These calculated values have been blurred a little, so none is exact

rhombohedral YOF, migration of the Ca interstitial, 2+ charge state / approximate r2SCAN meta-GGA (remark: In r2SCAN the search met a form with two or more host atoms on other elements' sites, 2.2 eV under the path's top) / migration barrier in all three dimensions 4.34 eV
bixbyite Y₂O₃, migration of the Ti interstitial, 4+ charge state / approximate HSE06 hybrid DFT (remark: r2SCAN's barrier changed by -0.51 eV from the smaller supercell to the larger, so it may not be converged in the cell's size) / migration barrier in all three dimensions 1.99 eV